Machine-learning estimates, not calculations

1. theta-Al2O3 [C2/m], complex formed by tin substituting for aluminum and silicon substituting for aluminum: surrogate HSE06 hybrid DFT binding energy (isolated defects minus complex) for n-type limit, EF = Ec 0.58 eV
2. 2H-AlN, complex formed by potassium at an interstitial site and scandium substituting for aluminum: ML-estimated HSE06 hybrid DFT binding energy (isolated defects minus complex) for p-type limit, EF = Ev 0.18 eV
3. alpha-quartz SiO2, complex formed by vanadium at an interstitial site and sodium at an interstitial site: ML-estimated HSE06 hybrid DFT binding energy (isolated defects minus complex) for Na_{i} (q = +1) + vanadium_{i} (q = -1) ⇌ (Na_{i}–vanadium_{i}) (q = 0) 2.05 eV
4. monoclinic HfZrO4 [Pc], complex formed by germanium substituting for hafnium and gallium substituting for hafnium, alloy with ordered site occupancy: ML-predicted HSE06 hybrid DFT binding energy (isolated defects minus complex) for n-type limit, EF = Ec -0.43 eV